Compound  Space group  Case  Method  Remark  Result
orthorhombic RuPt2  Immm  (123) face  ML-RPBE  -  adsorption energy of N by RPBE -0.20 eV
cubic LiRh2In  Fm-3m  (210) face  ML-DFT-r2SCAN  -  work function 3.99 eV
orthorhombic ThIr2Sn  Pmma  (011) face  ML-DFT-r2SCAN  -  adsorption energy of H by r2SCAN -0.64 eV
monoclinic Ce4Ti3Pt2O18  P2_1/m  300 K  ML-r²SCAN+U  -  isotopically pure lattice thermal conductivity 3.8 W/(m K)
tetragonal NaSn4LaSe6  I4_1/amd  -  ML-DFT-r2SCAN  -  shear modulus 24.1 GPa
tetragonal TaVNiPt5  P4/mmm  -  ML-DFT-r2SCAN  -  phonon-limited resistivity at 300 K 21.5 μΩ cm
Zr2Co5Ir13  P4/mmm  (101) surface  ML-RPBE  -  adsorption energy of OOH by RPBE 2.67 eV
orthorhombic ThNi6  Pnma  (011) face  ML-RPBE  -  adsorption energy of N by RPBE -0.81 eV
crystalline W3Nb on amorphous Al2O3  -  -  ML-DFT-r2SCAN  a learned potential made the glass  unrelaxed work of separation 2.69 J/m²
Mg0.25Zn0.75O–In0.0625Al0.3125Ga0.625N heterointerface on a (0001) AlN substrate  -  -  ML-HSE06 + SOC  this method failed a lab check  electron barrier from the first layer into the second 0.21 eV
In0.75Ga0.25As0.5625P0.4375/Al0.875Ga0.125As0.5Sb0.5 on GaSb(001)  -  -  ML-HSE06 + SOC  this method failed a lab check  electron barrier from the first layer into the second 0.87 eV
Rb35BaSc7Zn3O32  Cc  -  ML-r²SCAN+rVV10  -  formation energy -1.99 eV per atom